Ca2Nb3VMo6O21 (Pc); ML-r2SCAN+U (remark: without LO-TO splitting); top optical phonon 771 cm-1
Ca4CdO5 (C2/m); ML-r²SCAN (remark: without LO-TO splitting); top optical phonon 484 cm-1
KYP2O7 (Cmcm); ML-r²SCAN (remark: without LO-TO splitting); top optical phonon 1245 cm-1
Sc4NiB14 (P4/mnc); ML-r²SCAN (remark: without LO-TO splitting); top optical phonon 1144 cm-1
Zn2SiSe4 (I-4); ML-B3LYP (remark: without LO-TO splitting); top optical phonon 422 cm-1
NH4VP2O7 (P2_1/c); ML-r2SCAN+U (remark: without LO-TO splitting); top optical phonon 3505 cm-1
Y8Te7SeCl8 (I222); ML-r2SCAN+rVV10 (remark: without LO-TO splitting); top optical phonon 261 cm-1
AlRuPO6 (P4_2nm); ML-r²SCAN (remark: without LO-TO splitting); top optical phonon 900 cm-1